Formula  Space group  Method  N(EF) including spin-orbit coupling [per eV per atom]
hexagonal Zr4ZnTlC2  P-6m2, #187  ML-r2SCAN  0.481